Compound; Space group; System; Functional; Remark; Result
Al1 Cr1 F5; Immm; -; ML-r²SCAN+U; -; mh* 7.9 mₑ
Na0.5Ag0.5NbO3/PbTiO3 on NdScO3(001); -; -; an ML model of a dielectric-dependent hybrid + spin-orbit coupling; this method failed a lab check; valence band offset (Na0.5Ag0.5NbO3 relative to PbTiO3) -0.51 eV
Ag1 Bi2 Cu1 Se4; Pmn21; -; ML-r²SCAN+rVV10; -; electron band mass 0.40 mₑ
Ti3Al gate electrode on a-ZrO2, interfacial oxygen 4.5 nm⁻²; -; -; ML-r2SCAN; "a learned potential made the glass; this method failed a lab check"; EWF 3.68 eV
Bi2Se3 (bismuth triselenide); Pnma; Bi-site Te, at the allowed chemical potentials that minimize its formation energy; ML-r²SCAN+rVV10 with HSE06 band edges; further charges may be stable; formation energy with the Fermi level at midgap 0.33 eV
Al1 La1 O2; Pm; -; ML-r2SCAN; -; compression modulus 119 GPa
amorphous B46La37Si10Ca7 oxide; -; -; ML-r²SCAN+rVV10; a learned potential made the glass; mass density (ρ) 4.30 g cm⁻³
a-Se-Al-Ge (32 at.% Al and 11 at.% Ge, balance Se); -; -; ML-r²SCAN with HSE06's shift; "a learned potential made the glass; this method failed a lab check"; predicted optical band gap Eg from the Tauc plot 2.11 eV
Pmc21 ScAlN2(010) [wurtzite (10-10)] covered by P-31m CdAs2O6(10-12), lattice match 3; -; -; ML-r²SCAN+rVV10 with HSE06 band edges; -; valence band offset (CdAs2O6 relative to ScAlN2) -2.08 eV
Bi1 Cu1 Ti1; P4/nmm; -; ML-r2SCAN; -; predicted band gap 0.00 eV
As1 Na1 Zn1; P4/nmm; -; ML-DD-r²SCANH with spin-orbit coupling; -; predicted band gap 1.25 eV
Ga2MgF5·H2O; Cmcm; -; ML-r²SCAN+U+rVV10 and HSE06; -; clamped-ion dielectric permittivity ε(∞) 2.43
As2 Se1 Te2; R-3m; Ni interstitial defect; an ML model of the study of a defect (r²SCAN+rVV10, against HSE06's band edges); further charges may be stable; E_form (mid-gap Fermi level, growth conditions favoring the defect) 1.30 eV
SnTi on amorphous Al2O3 with 7 O/nm² between them; -; -; ML-r2SCAN; "a learned potential made the glass; this method failed a lab check"; EWF 4.51 eV
Rh(I) alloy at 800 K; -; -; ML-r2SCAN; -; free energy of grain boundary segregation -1.29 eV
Nb3Lu gate electrode on a-HfO2; -; -; ML-r2SCAN; "a learned potential made the glass; this method failed a lab check"; EWF 3.43 eV
Ge (germanium); Fd-3m; Ga on a lattice site; ML-HSE06; further charges may be stable; E(−/0) - E_VBM 0.03 eV
Cu2 K2 Pa1 Se4; C2/m; -; ML-r²SCAN+rVV10; -; predicted band gap 0.56 eV
Ag1 Ge1 O4 Y1; Pnma; -; ML-r2SCAN; -; mh* 3.23 mₑ
Co5ScTi4O15; Cm; neutral Sc vacancy, Sc-rich; ML-r2SCAN; -; defect formation enthalpy ΔHf 9.76 eV
Na2CdSnTe4; I-42m; (001) surface, from the bulk band edges; ML-r²SCAN+rVV10; -; ionization energy 4.36 eV
Be2SiS2I4; Ibam; (112) surface; ML-r2SCAN; -; ionization energy 6.13 eV
Se1 Te2 Zn3; Cc; Zn-site F; ML-r²SCAN+rVV10 with HSE06 band edges; further charges may be stable; E(0/+) - E_VBM 0.36 eV
In0.25Ga0.75P0.1875Sb0.8125/GaSb on GaSb(001); -; -; ML-HSE06 + spin-orbit coupling; this method failed a lab check; conduction band offset (GaSb relative to In0.25Ga0.75P0.1875Sb0.8125) 0.22 eV
Mg2 Rb4 S5; P1; -; ML-r²SCAN+rVV10; without LO-TO splitting; maximum zone-center phonon frequency (no LO-TO splitting) 475 cm⁻¹
ScPd2Ga/ZnSe(001) stack; -; -; ML-r2SCAN; -; specific interface energy γi -0.04 J/m²
Hf2Zr3Pd5; P2/c; (010) surface; ML-r2SCAN; -; WF 4.00 eV
Ir3Pb gate electrode on a-HfSiO4, interfacial oxygen 2 nm⁻²; -; -; ML-r2SCAN; "a learned potential made the glass; this method failed a lab check"; EWF 5.03 eV
InxGa1−xAs (x = 0.6875)/In0.25Al0.4375Ga0.3125As heterojunction on a (001) GaSb substrate; -; -; ML-HSE06 + spin-orbit coupling; this method failed a lab check; conduction band offset (In0.25Al0.4375Ga0.3125As relative to In0.6875Ga0.3125As) 0.55 eV
La3Bi5O12; C2/m; -; ML-r2SCAN; -; formation energy -2.20 eV atom⁻¹
Pnma YScO3(100) covered by P3121 AlAsO4(0001); -; -; ML-r²SCAN+rVV10 with HSE06 band edges; -; valence band offset (AlAsO4 relative to YScO3) -1.97 eV
MoSi2(110)/MoTe2 monolayer junction; -; -; ML-r²SCAN+rVV10; -; unrelaxed work of adhesion 0.92 J/m²